Surrogate-model predictions

With surrogate r2SCAN+rVV10, we obtain for the fcc Pd (111)/sillenite Bi12GeO20 (100) interface (remark: this method failed a lab check: work of separation) a work of separation of 1.3 J/m².
Calculations on the cubic LaSn3 (111)/rhombohedral Sb2Te3 (0001) interface with surrogate r2SCAN+rVV10 (remark: this method failed a lab check: work of separation) yield a work of separation of 0.6 J/m².